Approximate values from a learned model for known or invented materials (not simulated directly)

ML-HSE06 with spin–orbit coupling run on Al0.5Ga0.5As0.25Sb0.75/Al0.75Ga0.25As0.5Sb0.5 heterostructure, strained to InP (001) (remark: this method failed a lab check) finished: conduction band discontinuity ΔEc (positive if higher in Al0.75Ga0.25As0.5Sb0.5) = -0.05 eV
ML-r2SCAN+rVV10 run on cubic K3Ag2Sn9Sb4Os3F33 in No. 221 finished: hole mass = 9.3 m_e
ML-r²SCAN run on tetragonal Au4Pd3ZnNb12 in No. 111 finished: formation enthalpy = -0.15 eV per atom
ML-r²SCAN run on orthorhombic Li2Co in No. 71 finished: compression modulus = 43.1 GPa